Compound	Space group	System	Theory	Remark	(0/1-) defect level below the bottom of the conduction band [eV]
trigonal AlTlAg2O4	#164	antisite silver on the thallium sublattice	ML-HSE06 hybrid DFT	further charges may be stable	0.41